Rough figures, taken from calculations and perturbed at random

Task: estimate the approximate HSE06 result for a substitutional B impurity at the C site paired with a substitutional vanadium impurity at the Si site in 4H-SiC in P63mc.
Answer: binding energy (> 0 is attractive) for B_C^{-1} + vanadium_Si^{+1} -> (B_C–vanadium_Si)^{0} 0.39 eV

Q: What does approximate HSE06 give for a complex of magnesium in place of one gallium atom and a missing gallium atom in wurtzite GaN (remark: Mg_Ga–v_Ga(-4) may not be converged; Mg_Ga–v_Ga can rearrange into a lower defect)?
A: The association energy for Mg_Ga(-1) + v_Ga(-3) → Mg_Ga–v_Ga(-4) is -1.1 eV.

Q: What does approximate HSE06 give for Cr migration by the interstitial mechanism in Ga2O3 in C2/m (β-phase, charge +3, unpaired electrons: 3) (remark: In r2SCAN a form with the displaced host atom further from the guest, or the host further rearranged, lies up to 0.3 eV below the lowest compact form; By the program's test, r2SCAN's top is a crossing of two electronic states, and not a smooth saddle)?
A: The migration barrier (along [0 0 1]) is 1.65 eV.

Task: estimate the approximate HSE06 result for Mo on In's site next to Zr on In's site in bixbyite In2O3.
Answer: Fermi-level-dependent binding energy at the conduction band's bottom -0.23 eV

Task: estimate the approximate HSE06 result for the Sc_Hf-Ti_Hf complex in monoclinic HfO2.
Answer: charge transition level (0/-1) below the conduction band minimum 5.53 eV

Q: What does approximate HSE06 give for Ge on Al's site next to a vacancy of Al in wurtzite AlN (remark: v_Al can rearrange into a lower defect)?
A: The binding energy (positive if they attract) (Ge_Al(+1) + v_Al(+1) → Ge_Al–v_Al(+2)) is -0.84 eV.

Task: estimate the approximate HSE06 result for the W_Hf-V_Zr pair in Hf0.5Zr0.5O2 in hafnia's polar orthorhombic form, with Hf and Zr in alternate (001) planes (remark: a level of W_Hf–v_Zr may be missing).
Answer: location of ε(-2/-3) above the valence band edge 3.79 eV

Task: estimate the approximate HSE06 result for the P_Si-Sb_Si complex in silicon.
Answer: energy of the +1/0 transition above the valence band top 0.74 eV